Estimated by a model fitted to DFT

Crystal, Symmetry, System, Method, Result
wurtzite GaN, -, interstitial Fe atoms [0], surrogate HSE06, hopping barrier for long-range diffusion 0.92 eV
fcc Al, -, Fe_Al bound to a nearest-neighbour Al vacancy, ML-predicted r2SCAN, diffusion barrier 1.07 eV
In2O3, Ia-3, "H(i) in the -1 charge state, bixbyite", ML-r2SCAN, kinetic barrier to long-range diffusion 1.45 eV
ZrN, Fm-3m, "Pt on the Zr site paired with a Zr vacancy, rock-salt", ML-predicted r2SCAN, long-range migration barrier 3.65 eV
zinc-blende GaAs, -, W in interstitial configuration with charge +2, ML-estimated r2SCAN, kinetic barrier to long-range diffusion 1.33 eV
La2O3, -, "Sn_i(+2), hexagonal", ML-HSE06, diffusion barrier 1.01 eV
diamond, -, interstitial Sb atom with charge -1, ML-r2SCAN, hopping barrier for long-range diffusion 6.14 eV
HfO2, -, "N atom at an interstitial site in the -1 charge state, polar orthorhombic", ML-r2SCAN, kinetic barrier to long-range diffusion 0.89 eV